Estimates, from a fitted model

# ML-estimated Debye temperature [kelvins]; ML-estimated highest optical phonon frequency [meV]; ML-estimated melting point [kelvin]
Ni$_{21}$B$_{6}$P$_{2}$ is 423 82 1448
ZrGa2Se6 is 210 36 1234
Pd$_{9}$Cu$_{2}$Pt intermetallic is 287 28 1543
FeRuMn2 is 409 33 1576
LaAgSc$_{4}$Sn$_{2}$ intermetallic is 244 29 1547
Ba$_{0.0063}$Sr$_{0.985}$VCu$_{0.0007}$O$_{2.91}$ is 584 78 2308
GePt3Sr2 is 240 26 1728
orthorhombic TiIn$_{3}$ intermetallic (No. 63) is 275 26 1218